Machine-learning estimates, not calculations

Within surrogate r2SCAN, vacancy-mediated Cd diffusion on the Zr sublattice in tetragonal zirconium(IV) oxide (charge state -6) is found to have a migration barrier of 2.67 eV.
Nb migration by the vacancy mechanism in Rh (Fm-3m) (fcc, on Rh's site, paired with a vacancy of Rh) was studied in ML-predicted r2SCAN, where its migration barrier equals 1.79 eV.